# Neural-network predictions for known or invented materials (not calculations)

When Li4PdPuO6 (space group C2) is calculated with ML-HSE06, the predicted E_g is 2.37 eV.
When Ge4H8Cl2CoO2 (space group C2/c) is calculated with ML-HSE06, the predicted E_g is 3.51 eV.
When Ga7Ti8RuF48 (space group P-1) is calculated with ML-HSE06, the predicted E_g is 2.11 eV.
When La2SbTeS2NF10 (space group C2/m) is calculated with ML-HSE06, the predicted E_g is 3.23 eV.
We ran ML-G0W0 with spin-orbit coupling on CsAg2VSeS3 (space group Pna21) and found that its predicted E_g is 2.03 eV.
When BaZrF6 (space group P2/c) is calculated with ML-HSE06, the predicted E_g is 8.72 eV.
When La2Zr2O7 (space group Fd-3m) is calculated with ML-HSE06, the predicted E_g is 5.60 eV.
When C10H6N2S2 (space group C2/c) is calculated with ML-HSE06, the predicted E_g is 3.38 eV.
We ran an ML model of an optimally tuned hybrid on Rb4Ca8Sc3GaO16 (space group R-3) and found that its predicted E_g is 6.32 eV.
We ran ML-HSE06 on MnHfSe4 (space group C2/m) and found that its predicted E_g is 0.00 eV.
When La5Bi3Sb2Se15 (space group Ama2) is calculated with an ML model of an optimally tuned hybrid with spin-orbit coupling, the predicted E_g is 1.32 eV.
We ran ML-HSE06 on NiSnPoO (space group P4/nmm) and found that its predicted E_g is 0.00 eV.
When Cs2ZnFe(CN)6 (space group Fm-3m) is calculated with ML-HSE06, the predicted E_g is 6.04 eV.
We ran ML-HSE06 on Pd15MnO24 (space group P1) and found that its predicted E_g is 0.93 eV.
We ran ML-HSE06 on ThZr3O8 (space group P-42m) and found that its predicted E_g is 5.69 eV.
We ran ML-HSE06 on TlCe(VO4)2 (space group R-3m) and found that its predicted E_g is 1.70 eV.
We ran ML-HSE06 on Li4CrV3O8 (space group P-3) and found that its predicted E_g is 2.63 eV.
We ran ML-HSE06 on Mg3SiO2(BO3)2 (space group Pmc21) and found that its predicted E_g is 6.30 eV.
We ran ML-HSE06 on La2OSe2 (space group I4/m) and found that its predicted E_g is 2.61 eV.
When NaSrZn2F8 (space group I-4) is calculated with ML-G0W0 with spin-orbit coupling, the predicted E_g is 3.52 eV.
When AgGdHg30Se8S24 (space group Cm) is calculated with ML-HSE06, the predicted E_g is 0.34 eV.
We ran ML-HSE06 on SrCu2(SeO3)2Cl2 (space group P21) and found that its predicted E_g is 3.47 eV.
When K2Ce2TeS3 (space group P1) is calculated with ML-HSE06, the predicted E_g is 2.81 eV.
We ran ML-HSE06 on Ra9Ti2Co3SnO24 (space group P2/m) and found that its predicted E_g is 1.09 eV.
When IrAl31Sb8Ga24 (space group R3m) is calculated with ML-HSE06, the predicted E_g is 0.06 eV.
We ran ML-HSE06 on SrBa2Pb4Se7 (space group I4/mmm) and found that its predicted E_g is 1.40 eV.
When BaSnF6 (space group R-3) is calculated with ML-HSE06, the predicted E_g is 7.82 eV.
We ran ML-HSE06 on PuOF4 (space group I4/m) and found that its predicted E_g is 3.15 eV.
When Cu3AgP8 (space group P21/c) is calculated with ML-DD-RSH-CAM with spin-orbit coupling, the predicted E_g is 1.36 eV.
We ran ML-HSE06 on In12Ga11B2P23 (space group P3m1) and found that its predicted E_g is 0.80 eV.
When Pb2MnBr6 (space group C2/m) is calculated with ML-HSE06, the predicted E_g is 3.64 eV.
When As2S11 (space group P1) is calculated with ML-GW (G0W0@r²SCAN), the predicted E_g is 3.72 eV.